Estimates, from a fitted model

For each compound: ML-estimated band gap [eV]; ML-estimated volume per atom V₀ [Å³]; ML-estimated ΔH_f [eV/atom]
Rb<sub>2</sub>Te<sub>0.4</sub>Se<sub>0.6</sub> = 2.51 45.7 -1.25
KIr(SeO4)2 = 2.59 14.77 -1.04
Dy3Ga4Pr3S15 = 2.17 21.7 -1.78
Na<sub>0.25</sub>RhAg<sub>0.75</sub>O<sub>2</sub> = 1.58 12.24 -0.82
Mg<sub>0.5</sub>Zn<sub>0.5</sub>CdSi<sub>2</sub>P<sub>4</sub> = 2.15 20.4 -0.38
Cs<sub>2</sub>SnTe<sub>3</sub> = 1.44 46.4 -0.85
AgCr<sub>0.94</sub>Ni<sub>0.06</sub>S<sub>2</sub> = 0.97 18.06 -0.64
CsNd<sub>0.4</sub>Y<sub>0.6</sub>HgSe<sub>3</sub> = 2.36 31.0 -1.40
Sm<sub>1.9</sub>Au<sub>0.1</sub>O<sub>3</sub> = 3.56 15.36 -3.62
Ag2Sc2SiSe6 = 1.55 22.7 -1.05
SmAgTe<sub>2</sub> = 1.11 29.4 -1.06
Rb<sub>7</sub>Sn<sub>2</sub>Te<sub>3</sub>Br<sub>23</sub> = 2.03 35.3 -1.18
RbCu<sub>2</sub>FeBr<sub>2</sub>O<sub>3</sub> = 2.05 20.6 -1.22
KSm<sub>2</sub>TaSi<sub>2</sub>O<sub>10</sub> = 4.75 13.92 -3.33
Ni<sub>0.92</sub>Fe<sub>0.08</sub>O = 3.70 9.22 -1.29
Mn<sub>2</sub>P<sub>3</sub>I = 0.96 19.23 -0.44